formula & theory & remark & static k value \\
\hline
non-crystalline Sn$_{0.25}$Se$_{0.75}$ & ML-r2SCAN meta-GGA & a learned potential made the glass & 12.8 \\
non-crystalline LaO$_x$N$_y$ (N/(N+O) = 0.22) & ML-r2SCAN meta-GGA & a learned potential made the glass & 27.4 \\
non-crystalline Te$_{43}$S$_{27}$Ga$_{18}$Se$_{12}$ & ML-r2SCAN meta-GGA & a learned potential made the glass & 22.3 \\
non-crystalline ZrO$_2$-SrO-La$_2$O$_3$ (18.2 mol% SrO and 7 mol% La$_2$O$_3$, balance ZrO$_2$) & ML-r2SCAN meta-GGA & a learned potential made the glass & 21.5 \\
non-crystalline GeO$_2$-TiO$_2$-La$_2$O$_3$ (40 mol% TiO$_2$ and 14.3 mol% La$_2$O$_3$, balance GeO$_2$) & ML-r2SCAN meta-GGA & a learned potential made the glass & 16.8 \\
non-crystalline Se$_{72}$Mg$_{17}$B$_{11}$ & ML-r2SCAN meta-GGA & a learned potential made the glass & 9.1 \\
non-crystalline Hf$_{40}$S$_{38}$Ge$_{22}$ & ML-r2SCAN meta-GGA & a learned potential made the glass & 19.1 \\
non-crystalline SiO$_2$-La$_2$O$_3$-Y$_2$O$_3$-Sc$_2$O$_3$ (26.5 mol% La$_2$O$_3$, 6.8 mol% Y$_2$O$_3$ and 2.7 mol% Sc$_2$O$_3$, balance SiO$_2$) & ML-r2SCAN meta-GGA & a learned potential made the glass & 13.8 \\
amorphous Si95B5 oxynitride with 50% N & ML-r2SCAN meta-GGA & a learned potential made the glass & 6.01 \\
non-crystalline Te$_{71}$Ge$_{17}$Sb$_{12}$ & ML-r2SCAN meta-GGA & a learned potential made the glass & 34.8 \\
non-crystalline Ga$_2$O$_3$-SnO$_2$-ZnO-WO$_3$ (26 mol% SnO$_2$, 23.4 mol% ZnO and 20.8 mol% WO$_3$, balance Ga$_2$O$_3$) & ML-r2SCAN meta-GGA & a learned potential made the glass & 12.5 \\
non-crystalline In$_2$O$_3$-Ga$_2$O$_3$-SnO$_2$-ZnO (22.4 mol% SnO$_2$, 18.4 mol% Ga$_2$O$_3$ and 17.6 mol% ZnO, balance In$_2$O$_3$) & ML-r2SCAN meta-GGA & a learned potential made the glass & 14.9 \\